Properties predicted by machine learning for known or invented materials.

- NaBiNiWO<sub>6</sub> (Pc): ML-HSE06 hybrid DFT predicted bandgap energy 3.86 eV
- RbCd(LaO<sub>3</sub>)F (C2/m): ML-HSE06 hybrid DFT predicted bandgap energy 2.88 eV
- RaTcCl₆ (No. 12): ML-HSE06 hybrid DFT predicted bandgap energy 3.05 eV
- CuTh<sub>4</sub>Se<sub>3</sub> (I4/mmm): ML-HSE06 hybrid DFT predicted bandgap energy 0.00 eV
- EuHCl (P4/nmm): ML-GW (G0W0 from r2SCAN) predicted bandgap energy 2.17 eV
- Cs<sub>4</sub>Al<sub>2</sub>S<sub>5</sub> (P-1): ML-HSE06 hybrid DFT predicted bandgap energy 4.13 eV
- Na<sub>13</sub>Ga<sub>2</sub>Ge<sub>4</sub>C<sub>4</sub> (Pm): ML-HSE06 hybrid DFT predicted bandgap energy 0.00 eV
- Ba<sub>5</sub>Ca<sub>3</sub>Mn<sub>5</sub>Ti<sub>3</sub>O<sub>24</sub> (P1): ML-HSE06 hybrid DFT predicted bandgap energy 2.52 eV
- AgMg2Ga3Se6 (P-3m1): ML-HSE06 hybrid DFT predicted bandgap energy 0.15 eV
- SrCu2S2 (Pnma): ML-HSE06 hybrid DFT predicted bandgap energy 2.08 eV
- BaNd<sub>2</sub>Sc<sub>2</sub>O<sub>7</sub> (P4<sub>2</sub>/mnm): ML-HSE06 hybrid DFT (remark: 4f levels left out) predicted bandgap energy 5.37 eV
- TlRh<sub>2</sub>SI<sub>7</sub> (Imm2): ML-HSE06 hybrid DFT predicted bandgap energy 1.28 eV
- NaAgUSe<sub>3</sub> (Cmcm): ML-HSE06 hybrid DFT predicted bandgap energy 1.95 eV
- B<sub>16</sub>H<sub>10</sub>ClBrO<sub>2</sub> (P-1): ML-HSE06 hybrid DFT predicted bandgap energy 4.59 eV
- Ca<sub>2</sub>Be<sub>3</sub>N<sub>3</sub>F (Cmce): ML-HSE06 hybrid DFT predicted bandgap energy 3.72 eV
- Na<sub>23</sub>Nb<sub>8</sub>O<sub>32</sub> (Cm): ML-HSE06 hybrid DFT predicted bandgap energy 1.81 eV
- Mg<sub>6</sub>Bi<sub>3</sub>As (Pnc2): ML-HSE06 hybrid DFT predicted bandgap energy 0.69 eV
- LiBi<sub>2</sub> (Pnnm): ML-HSE06 hybrid DFT predicted bandgap energy 0.00 eV
- IrOCl (R-3m): ML-HSE06 hybrid DFT predicted bandgap energy 2.66 eV
- RbCaNbO<sub>4</sub> (P-1): ML-HSE06 hybrid DFT predicted bandgap energy 5.87 eV
- ZnCoP<sub>2</sub>O<sub>7</sub> (P2<sub>1</sub>/c): ML-GW (G0W0 from r2SCAN) predicted bandgap energy 4.99 eV
- Li2TbYTe4 (Cmc21): ML-HSE06 hybrid DFT (remark: 4f levels left out) predicted bandgap energy 1.48 eV
- SrCu<sub>4</sub>O<sub>3</sub> (P-1): ML-HSE06 hybrid DFT predicted bandgap energy 2.20 eV
- Cd2AlAsS2 (Pmn21): ML-HSE06 hybrid DFT predicted bandgap energy 1.94 eV
- Na<sub>4</sub>MoO<sub>5</sub> (P-1): ML-HSE06 hybrid DFT predicted bandgap energy 4.26 eV
- RbLuBeS3 (Cmcm): ML-HSE06 hybrid DFT predicted bandgap energy 3.62 eV
- Na<sub>15</sub>Hf<sub>8</sub>O<sub>24</sub>F (Cm): ML-HSE06 hybrid DFT predicted bandgap energy 5.09 eV
- Sc<sub>2</sub>O<sub>2</sub>P (Pm): an ML model of an optimally tuned hybrid predicted bandgap energy 1.47 eV
- GePo (P2<sub>1</sub>3): ML-HSE06 hybrid DFT predicted bandgap energy 0.64 eV
- C11H22N2S4 (P21): ML-GW (G0W0 from r2SCAN) predicted bandgap energy 5.69 eV
- Y<sub>3</sub>TeI<sub>7</sub> (P3m1): ML-HSE06 hybrid DFT predicted bandgap energy 2.99 eV
- Li<sub>8</sub>Cd<sub>8</sub>B<sub>7</sub>SbSe<sub>24</sub> (P-1): ML-HSE06 hybrid DFT predicted bandgap energy 2.32 eV